Surrogate-model predictions for possibly hypothetical materials:

compound, space group, case, functional, thermal diffusivity α (lattice only) [mm²/s]
Ca2Nb2O7, P-1, at 300 K, ML-r2SCAN, 1.15
Tl2TiW3O12, C2, at 300 K, ML-r2SCAN, 0.58
GeC, P63mc, at 300 K, ML-r2SCAN, 88
BaSi6C8, Imm2, at 300 K, ML-r2SCAN, 17.2